Surrogate-model predictions

m-ZrO₂, nearest-neighbor Coᵢ–Be(Zr) pair | ML-predicted HSE06 hybrid DFT (remark: shallow levels aren't counted) | donor ionization energy (0/+1): 3.47 eV